Neural-network predictions for materials that may not exist (not simulated directly)

Calculations on the Sc(0001)–ReO$_{3}$(110) interface with ML-r²SCAN+rVV10 (remark: this method failed a lab check) yield an ideal work of separation (W$_{sep}$) of 5.35 J/m^2.

With ML-r²SCAN+rVV10, we obtain for orthorhombic SF$_{7}$Li (Pnna) a shear elastic modulus of 7.4 GPa.